trigonal CoNiCu (space group P-3m1, No. 164) by ML-DFT (r2SCAN) => rigidity modulus 83 GPa
P4/mmm MnIr(112) on F-43m AlSb(110) by ML-r²SCAN+rVV10 with HSE06 band edges (remark: this method failed a lab check) => barrier height ΦBn 1.04 eV
V3Si on 4H-SiC(000-1) by ML-DFT (r2SCAN) => interfacial energy σ 1.97 J/m^2
NaSc3S4 (space group P63mc), (10-10) surface by ML-DFT (r2SCAN) => vacuum work function 3.13 eV
orthorhombic Hf15SbN8 (space group Imm2, No. 44), (1 3 0) surface plane by ML-DFT-PBEsol => specific surface energy 2.05 J/m^2
hcp Tl (0001) on a hexagonal Li3P (10-10) substrate, coincidence cell 4 by ML-r²SCAN+rVV10 (remark: this method failed a lab check) => work per unit area to separate the interface into two free surfaces 0.56 J/m^2
rhombohedral Tl6TcCl12 (space group R-3, No. 148), (0001) surface plane by ML-RPBE => DFT (RPBE) adsorption energy for S* 1.00 eV
amorphous As52La48 oxide by an ML model of a learned potential => mass density ρm 5.05 g/cc
cubic Rb2BaNiF6 (space group Fm-3m, No. 225) by ML-r²SCAN+U => formation energy from the elements -3.15 eV atom⁻¹
cubic Sr3Zr4Sn2O15 (space group Pa-3, No. 205), 300 K by ML-DFT (r2SCAN) => kL (no isotope scattering) 2.59 W/m-K
rhombohedral barium hexafluorogermanate (space group R-3m, No. 166), O_F by ML-hybrid DFT (HSE06) (remark: further charges may be stable) => acceptor ionization energy (−1/0) 4.26 eV
cubic HfW2 (110)/cubic CuI (110) stack by ML-r²SCAN+rVV10 with HSE06 band edges (remark: this method failed a lab check) => barrier height ΦBn 1.37 eV
Mg8Si7Ag16SnS32 (space group P21212) by ML-DFT (r2SCAN) => estimated band-gap energy 1.70 eV
rhombohedral Hf2Mn17 (space group R-3m, No. 166) by ML-DFT (r2SCAN) => formation energy from the elements 0.01 eV atom⁻¹
MnPd2Zn4 (space group R-3m) by ML-DFT (r2SCAN) => formation energy from the elements -0.35 eV atom⁻¹
tetragonal Ca2SnSiP4 (space group I-4, No. 82), V_P by ML-hybrid DFT (HSE06) (remark: further charges may be stable) => acceptor ionization energy (−1/0) 1.38 eV